Machine-learning estimates, not calculations

Formula	Symmetry	System	Theory	Remark	Result
SiGe, ordered as zinc blende (the real alloy is random)	-	Co atom at an interstitial site next to a F atom at an interstitial site	ML-predicted HSE06	shallow levels aren't counted	transition level below conduction band (+2/0) 1.05 eV
α-GaN	-	Cd_Ga-Y_Ga complex	ML-predicted HSE06	-	binding energy of the neutral pair 0.04 eV
AlN	P63mc	B on interstitial sites with charge +1, wurtzite	surrogate r2SCAN	-	diffusion barrier 1.25 eV
m-HfO2	-	In on Hf's site next to interstitial Na	ML-estimated HSE06	-	binding energy of the pair in charge state -2 0.39 eV
diamond cubic silicon	Fd-3m, #227	complex formed by interstitial vanadium and a substitutional In impurity	ML-estimated hybrid DFT (HSE06)	shallow levels aren't counted	transition level above valence band (+1/0) 0.85 eV
2H-WS2	-	Ca on W's site next to Sr on W's site	surrogate HSE06	-	binding energy with the Fermi level at the conduction band's bottom -0.95 eV
zinc-blende CdTe	-	Br at a site normally held by Te adjacent to one N atom in an interstitial position	estimated HSE06	-	binding energy with the Fermi level at the valence band's top 0.01 eV
4H-SiC	-	Sc_Si substitution paired with Se on the C site	estimated HSE06	-	reaction energy gain for Sc_Si(-1) + Se_C(+2) → Sc_Si–Se_C(+1) 1.48 eV
YF3	-	Br_int carrying total charge +3, orthorhombic	ML-r2SCAN	-	migration barrier 1.62 eV
fluorite-type NiSi2	-	Pd(Si) diffusing via V(Si)	ML-estimated r2SCAN	-	energy barrier for diffusion (excluding formation) 1.87 eV
tetragonal GeO2	-	Be_Ge-C_O complex	ML-estimated HSE06	-	energy gain upon Be_Ge(-2) + C_O(+2) → Be_Ge–C_O(0) 2.57 eV
SnO2	-	interstitial Co atoms with charge +1, rutile	ML-HSE06	-	energy barrier for diffusion (excluding formation) 0.41 eV
c-In2O3	-	Mo_In-Ti_In complex	surrogate HSE06	shallow levels aren't counted	+3/+2 charge-state transition energy above the VBM 2.07 eV
monoclinic Ga2O3	-	extra H atom between lattice sites and one C atom in an interstitial position side by side	ML-estimated HSE06	shallow levels aren't counted	E_C − ε(+3/+2) 2.14 eV
C	Fd-3m	+2 state of Si(C) diffusing via V(C), diamond-cubic	surrogate HSE06	-	energy barrier for diffusion (excluding formation) 8.8 eV
zinc-blende InP	-	Mo-on-In substitution and a single O interstitial on neighbouring sites	surrogate HSE06	shallow levels aren't counted	thermodynamic +3/+2 level above the valence band 0.18 eV